Machine-learning estimates, not calculations

- 3C-carborundum in F4̄3m, boron–rhenium complex (B_Si–Re_C): estimated HSE binding energy (positive if they attract) (B_Si(-1) + Re_C(+3) → B_Si–Re_C(+2)) 3.16 eV
- monoclinic hafnium dioxide, phosphorus–cobalt complex (P_Hf–Coᵢ): ML-HSE binding energy (positive if they attract) (between neutral defects) 1.82 eV